Estimates, from a fitted model

The tabulated ML-estimated average atomic volume of Pb2S5Sb2 (P41212, No. 92) is 25.0 Å³/atom. Correction: the ML-estimated volume per atom of Cs2H6KMnN6 is 14.17 Å³.